{"compound": "Sr3In2F12", "space_group": "Pnnm", "system": "interstitial In", "method": "ML-DD-RSH-CAM", "remark": "further charges may be stable", "transition level above valence band (+1/0) [eV]": 8.81}